# Properties predicted by machine learning for materials that may not exist

RbPTeO5 [P-1] was studied in ML-DFT-HSE06, where its estimated energy band gap equals 5.28 eV.

Within ML-HSEsol, Y3In4Sb3Pt3W2O26 [P-31c] is found to have an estimated energy band gap of 2.17 eV.

Within ML-DFT-HSE06, Cs6CaCl8 [Fm-3m, cubic] is found to have an estimated energy band gap of 6.19 eV.

Be3CoSe4 [I-42m] was studied in ML-DFT-HSE06, where its estimated energy band gap equals 2.89 eV.

Within ML-DFT-HSE06, TiLi3S3 [Pna2_1, orthorhombic] is found to have an estimated energy band gap of 2.04 eV.

Within ML-G0W0 with spin-orbit coupling, ScAl2F9 [P-3m1, trigonal] is found to have an estimated energy band gap of 11.26 eV.

Y3NiGe2 [Pnma, orthorhombic] was studied in ML-DFT-HSE06, where its estimated energy band gap equals 0.00 eV.

Ag3TaTe2O2 [Cmm2] was studied in ML-DFT-HSE06, where its estimated energy band gap equals 1.59 eV.

MgH8S2O6F2 [Pna2_1, orthorhombic] was studied in ML-DFT-HSE06, where its estimated energy band gap equals 7.20 eV.

Within ML-G0W0 with spin-orbit coupling, Cs3AgSe2 [R-3c, rhombohedral] is found to have an estimated energy band gap of 3.61 eV.

Within ML-DFT-HSE06, BaAgInBi2 [I-4m2, tetragonal] is found to have an estimated energy band gap of 0.00 eV.

Within ML-DFT-HSE06, Ce4IrBr5 [C2/m, monoclinic] is found to have an estimated energy band gap of 0.07 eV.